glassy SiZrON (27.4 at.% Si, 11.2 at.% Zr, 30.1 at.% O and 31.3 at.% N) was studied in ML-r²SCAN+rVV10 (remark: a learned potential made the glass), where its density equals 3.64 g/cm³.
glassy zinc tungsten silicon oxide (W/(Zn+W+Si) = 0.19, Si/(Zn+W+Si) = 0.16) was studied in ML-r²SCAN+rVV10 (remark: a learned potential made the glass), where its density equals 5.38 g/cm³.
amorphous Si78Ca22 oxynitride with 21% N was studied in ML-r²SCAN+rVV10 (remark: a learned potential made the glass), where its density equals 2.64 g/cm³.
glassy SiTiON (27.3 at.% Si, 9.6 at.% Ti, 41.6 at.% O and 21.5 at.% N) was studied in ML-r²SCAN+rVV10 (remark: a learned potential made the glass), where its density equals 2.91 g/cm³.
glassy SiZrBON (16.7 at.% Si, 16.3 at.% Zr, 2.5 at.% B, 54.2 at.% O and 10.3 at.% N) was studied in ML-r²SCAN+rVV10 (remark: a learned potential made the glass), where its density equals 3.85 g/cm³.
glassy silicon gallium boron oxide (Si0.78Ga0.16B0.06O1.89) was studied in ML-r²SCAN+rVV10 (remark: a learned potential made the glass), where its density equals 2.49 g/cm³.
Within ML-r²SCAN+rVV10, glassy SiCaON (31.4 at.% Si, 8.9 at.% Ca, 35.8 at.% O and 23.9 at.% N) (remark: a learned potential made the glass) is found to have a density of 2.76 g/cm³.
glassy tin aluminum indium oxide (Al/(Sn+Al+In) = 0.23, In/(Sn+Al+In) = 0.07) was studied in ML-r²SCAN+rVV10 (remark: a learned potential made the glass), where its density equals 6.05 g/cm³.
Within ML-r²SCAN+rVV10, glassy Te-Ge-Sb-Sn (21 at.% Ge, 18 at.% Sb and 8 at.% Sn, balance Te) (remark: a learned potential made the glass) is found to have a density of 5.77 g/cm³.
amorphous Zn51Si26In23 oxide was studied in ML-r²SCAN+rVV10 (remark: a learned potential made the glass), where its density equals 4.98 g/cm³.
glassy W-Co-P-N (32 at.% Co, 10 at.% P and 5 at.% N, balance W) was studied in ML-r²SCAN (remark: a learned potential made the glass), where its density equals 15.01 g/cm³.
Within ML-r²SCAN+rVV10, glassy germanium niobium titanium oxide (Nb/(Ge+Nb+Ti) = 0.19, Ti/(Ge+Nb+Ti) = 0.06) (remark: a learned potential made the glass) is found to have a density of 3.73 g/cm³.
Within ML-r²SCAN+rVV10, amorphous Si35Te47Se18 (remark: a learned potential made the glass) is found to have a density of 4.02 g/cm³.
glassy germanium boron silicon oxide (B/(Ge+B+Si) = 0.35, Si/(Ge+B+Si) = 0.3) was studied in ML-r²SCAN+rVV10 (remark: a learned potential made the glass), where its density equals 2.68 g/cm³.
glassy Se-Ge-As (33 at.% Ge and 6 at.% As, balance Se) was studied in ML-r²SCAN+rVV10 (remark: a learned potential made the glass), where its density equals 4.32 g/cm³.
Within ML-r²SCAN+rVV10, amorphous Nb41W35Zr24 oxide (remark: a learned potential made the glass) is found to have a density of 4.84 g/cm³.